hexagonal ZnO(0001)A covered by face-centered cubic Al(110); ML-r²SCAN+rVV10 with HSE06 band edges (remark: this method failed a lab check); barrier height Φ_Bn 0.0 eV